We used a machine-learned model to estimate what the named method would give for every value below; these are not calculations or measurements. Some random noise has been added.

Density functional theory with estimated HSE06 puts the defect-defect binding energy for a vacancy left by a missing O atom in Sc2O3 after capturing the Ta interstitial (remark: all defects neutral) at about 1.1 eV.
For the 1NN complex of Sb on the C sublattice with substitutional vanadium on the Si site in SiC (F-43m), we find the estimated HSE06 pairing energy (isolated neutral defects minus neutral pair, positive if bound) to be 0.97 eV.
Question: For an extra Ni atom between lattice sites as a nearest neighbour of one P atom in place of a host As atom in AlAs, what is the neutral complex binding energy in estimated HSE06? Answer: 0.64 eV.
Based on estimated HSE06, the neutral binding energy (referenced to the two isolated neutral defects, positive if pairing is favoured) for the nearest-neighbour configuration of the Mg_In substitutional defect and a single B interstitial in InGaAs2 (P-4m2) is estimated at 0.76 eV.
